Estimates for ideal, clean interfaces

## Al3Sc(111) on BaO-ended BaSnO3(001) (cubic perovskite structure)
surrogate r2SCAN+rVV10 results
remark: this method failed a lab check: a work of adhesion's change between two substrates
reversible work per unit area to separate the interface into two free surfaces: 0.9 J m-2

## Zn2SnO4(010) [spinel (110)] on a LiI(110) substrate
surrogate r2SCAN+rVV10 results
work per unit area to separate the interface into two free surfaces: 1.1 J m-2

## YSi(010) on a ThRh3(111) substrate
surrogate r2SCAN+rVV10 results
work per unit area to separate the interface into two free surfaces: 2.8 J m-2

## Pm-3m AuZn(110) on Pmmn RuB2(100)
surrogate r2SCAN+rVV10 results
work per unit area to separate the interface into two free surfaces: 2.7 J m-2

## ThRh3(110) on a monoclinic Ga2O3(100) substrate
surrogate r2SCAN+rVV10 results
remark: this method failed a lab check: work of separation
work per unit area to separate the interface into two free surfaces: 1.6 J m-2

## I4/mmm Ba2ZrS4(001) on P42/mnm RuIn3(001)
surrogate r2SCAN+rVV10 results
work per unit area to separate the interface into two free surfaces: 0.8 J m-2

## Ir2P(100) on an YPtSb(110) substrate
surrogate r2SCAN+rVV10 results
remark: this method failed a lab check: work of separation
work per unit area to separate the interface into two free surfaces: 3.3 J m-2

## Pbcn Mo2C(111) on Fm-3m Pd(111)
surrogate r2SCAN+rVV10 results
work per unit area to separate the interface into two free surfaces: 4.2 J m-2

## Sr2SnS4(010) on a ZnAl2S4(110) substrate
surrogate r2SCAN+rVV10 results
work per unit area to separate the interface into two free surfaces: 0.8 J m-2

## film of Sb(0001) on Nb2C(01−12) (anti-CdI2 structure)
surrogate r2SCAN+rVV10 results
remark: this method has passed no lab check, and failed one on pairs that react
reversible work per unit area to separate the interface into two free surfaces: 2.2 J m-2

## CaPtO3(010) on an YVO4(100) substrate
surrogate r2SCAN+rVV10 results
work per unit area to separate the interface into two free surfaces: 1.2 J m-2

## δ-NbN(100) on a MoSi2(110) substrate
surrogate r2SCAN+rVV10 results
work per unit area to separate the interface into two free surfaces: 2.6 J m-2

## PtSi(101) on a Mg(10-10) substrate
surrogate r2SCAN+rVV10 results
work per unit area to separate the interface into two free surfaces: 2.4 J m-2

## Ni3Sn4(100) on a RuP2(010) substrate
surrogate r2SCAN+rVV10 results
remark: this method failed a lab check: work of separation
work per unit area to separate the interface into two free surfaces: 2.9 J m-2

## Cr3C(001) on an In(001) substrate
surrogate r2SCAN+rVV10 results
work per unit area to separate the interface into two free surfaces: 3 J m-2

## Ni3Si(110) on a Nb3S4(10-10) substrate
surrogate r2SCAN+rVV10 results
work per unit area to separate the interface into two free surfaces: 2.7 J m-2

## YB6(110) on a BAs(110) substrate
surrogate r2SCAN+rVV10 results
remark: this method failed a lab check: work of separation
work per unit area to separate the interface into two free surfaces: 1.8 J m-2

## Sc5Si3(0001) on a TaAs(103) substrate
surrogate r2SCAN+rVV10 results
work per unit area to separate the interface into two free surfaces: 2.3 J m-2

## YSi(001) on a ScGe(111) substrate
surrogate r2SCAN+rVV10 results
work per unit area to separate the interface into two free surfaces: 1.6 J m-2

## P42/mnm CrO2(101) on R-3 ZnTiO3(0001)
surrogate r2SCAN+rVV10 results
remark: this method failed a lab check: work of separation
work per unit area to separate the interface into two free surfaces: 1.1 J m-2

## ZrTe2(0001) on a PtSb(10-11) substrate
surrogate r2SCAN+rVV10 results
work per unit area to separate the interface into two free surfaces: 0.9 J m-2

## Ir3Ge7(100) on an YGe3(010) substrate
surrogate r2SCAN+rVV10 results
work per unit area to separate the interface into two free surfaces: 2.7 J m-2

## YPt3(110) on a Cr2AlC(10-10) substrate
surrogate r2SCAN+rVV10 results
work per unit area to separate the interface into two free surfaces: 3.2 J m-2

## CaO(100) on a BaS3(001) substrate
surrogate r2SCAN+rVV10 results
work per unit area to separate the interface into two free surfaces: 0.3 J m-2